Estimated by a model fitted to DFT

HfO2 [Pca21], Cd on Hf's site next to Mg on Hf's site / ML-predicted HSE06 (remark: shallow levels aren't counted) / E(-1/-2) − E_VBM 1.4 eV
α-quartz SiO2, As on Si's site next to interstitial Li / estimated HSE06 (remark: shallow levels aren't counted) / transition level above valence band (+1/0) 2.85 eV
cubic BAs [F-43m], C_As-F_i pair / ML-estimated HSE06 (remark: shallow levels aren't counted) / transition level above valence band (0/-2) 1.3 eV
tetragonal GeO2, As_Ge-Fe_Ge pair / estimated HSE06 (remark: shallow levels aren't counted) / transition level above valence band (+2/+1) 0.36 eV
c-Si, nearest-neighbor pair of an extra, interstitial Mn atom and Pt on the Si site / ML-HSE06 (remark: shallow levels aren't counted) / ε(+1/0) above the valence band maximum 0.67 eV
theta-Al2O3 [C2/m], Hf on Al's site next to Se on O's site / ML-predicted HSE06 (remark: shallow levels aren't counted) / ε(+2/+1) above the valence band maximum 0.89 eV
cubic BN, Co_i-Co_i pair / ML-estimated HSE06 (remark: shallow levels aren't counted) / energy of the +2/+1 transition above the valence band top 3.63 eV
monoclinic ZrO2 [P21/c], Ga_Zr-Mn_i pair / estimated HSE06 (remark: shallow levels aren't counted) / ε(+2/+1) − E_V 2.23 eV
β-Si3N4, Al on the Si sublattice as a nearest neighbour of Al occupying one Si site / estimated HSE06 (remark: shallow levels aren't counted) / transition level above valence band (+1/0) 0.02 eV
HfZrO4 [Pc], single Ta atom replacing Hf in the first coordination shell of Zn substituting for Zr, an ordered alloy / estimated HSE06 (remark: shallow levels aren't counted) / ε(+3/+2) referenced to the valence band edge 0.28 eV
rutile SnO2, nearest-neighbour configuration of the Si_Sn substitutional defect and one Li atom in place of a host Sn atom / surrogate HSE06 (remark: shallow levels aren't counted) / thermodynamic -1/-2 level above the valence band 1.53 eV
zinc-blende InP [F-43m], Sr_In-F_i pair / ML-estimated HSE06 (remark: shallow levels aren't counted) / energy of the 0/-2 transition above the valence band top 0.64 eV
rhombohedral LaAlO3, Na on La's site next to Si on Al's site / ML-HSE06 (remark: shallow levels aren't counted) / ε(0/-1) referenced to the valence band edge 0.39 eV
rutile TiO2, C on the O site next to Fe at a Ti site / ML-estimated HSE06 (remark: shallow levels aren't counted) / transition level above valence band (+2/0) 2.72 eV
hexagonal La2O3, Ge substituting for La next to S at an O site / ML-HSE06 (remark: shallow levels aren't counted) / transition level above valence band (+3/+1) 1.87 eV
wurtzite GaN [P63mc], complex of Fe on the Ga site and substitutional Hf on the Ga sublattice / ML-estimated HSE06 (remark: shallow levels aren't counted) / transition level above valence band (+1/0) 2.14 eV
ceria (cerium dioxide), defect pair of a vanadium interstitial defect and beryllium substituting for cerium / ML-HSE06 (remark: shallow levels aren't counted) / transition level ε(0/1−) measured from the VBM 2.92 eV
wurtzite AlN, nearest-neighbor pair of Mn substituting for Al and Ca replacing an Al atom / ML-estimated HSE06 (remark: shallow levels aren't counted) / location of ε(+1/0) above the valence band edge 1.17 eV
zircon (ZrSiO4), P on the Si site next to Sr substituting for Zr / estimated HSE06 (remark: shallow levels aren't counted) / thermodynamic charge transition level (-1/-3) from the valence band 6.1 eV
hafnon (HfSiO4), Nb at a Hf site paired with Sc replacing a Hf atom / estimated HSE06 (remark: shallow levels aren't counted) / transition level above valence band (-1/-2) 5.45 eV
zinc-blende gallium arsenide [F-43m], pair made of oxygen at the arsenic position and a vanadium interstitial defect / surrogate HSE06 hybrid DFT (remark: shallow levels aren't counted) / trap level Et − Ev (1+/0) 0.64 eV
3C-SiC, B occupying one Si site immediately neighbouring the Ag-on-C substitution / ML-estimated HSE06 (remark: shallow levels aren't counted) / ε(+2/+1) referenced to the valence band edge 0.09 eV
2H-MoS2 [P63/mmc], Cl on S's site next to Hf on Mo's site / ML-estimated HSE06 (remark: shallow levels aren't counted) / transition level for 0/-1 relative to the VBM 0.16 eV
bixbyite In2O3 [Ia-3], Si_O-Zn_In pair / ML-predicted HSE06 (remark: shallow levels aren't counted) / ε(+3/+1) − E_V 2.35 eV